Estimates for ideal, clean interfaces

tetragonal Cr<sub>5</sub>B<sub>3</sub>(001) on an orthorhombic Sr<sub>2</sub>Sn(001) substrate / estimated r²SCAN+rVV10 (remark: this method failed a lab check: work of separation) / work of separation 2.1 J/m²
cubic KI(100) on a trigonal La<sub>2</sub>O<sub>2</sub>S(0001) substrate / estimated r²SCAN+rVV10 / work of separation 0.3 J/m²
hexagonal Ti<sub>3</sub>Al(0001) on a hexagonal Pr(0001) substrate / estimated r²SCAN+rVV10 / work of separation 2.6 J/m²
cubic YZn(110) on a hexagonal YB<sub>2</sub>(10-11) substrate / estimated r²SCAN+rVV10 / work of separation 2.2 J/m²
tetragonal Ta<sub>2</sub>B(101) on a SiC(110) (F-43m) substrate / estimated r²SCAN+rVV10 (remark: this method failed a lab check: work of separation) / work of separation 3.8 J/m²
rhombohedral PdCoO<sub>2</sub>(01-12) on a tetragonal Mo<sub>2</sub>B(101) substrate / estimated r²SCAN+rVV10 / work of separation 3.2 J/m²
cubic InP(100) on a cubic KH(110) substrate / estimated r²SCAN+rVV10 / work of separation 1.1 J/m²
orthorhombic SrGd<sub>2</sub>O<sub>4</sub>(001) on a trigonal CdAs<sub>2</sub>O<sub>6</sub>(10-10) substrate / estimated r²SCAN+rVV10 / work of separation 1.8 J/m²